{"compound": "La7Ga3N2", "space_group": "#160", "method": "ML-r2SCAN", "plasma frequency ω_p [eV]": 1.58}
{"compound": "HfBa deposited on HfO2", "method": "ML-r2SCAN", "remark": "a learned potential made the glass", "work per unit area to separate the interface without relaxation [J/m²]": 2.41}
{"compound": "TaNb13Pd2Al4", "space_group": "C2/m", "method": "ML-r2SCAN", "E_f [eV atom⁻¹]": -0.23}
{"compound": "AgCrP2S6", "space_group": "#13", "method": "ML-r2SCAN+rVV10", "E_f [eV atom⁻¹]": -0.47}